Learned estimates of DFT results for real and hypothetical materials (not calculations):

## Cu3Al2CrO6 (copper aluminum chromium oxide) in P63/mcm, #193
ML-r2SCAN+U results
predicted energy band gap: 2.46 eV

## Ta2Te (tantalum telluride) in P4/nmm, #129, (001) surface
ML-RPBE results
Ead of S using RPBE: 0.41 eV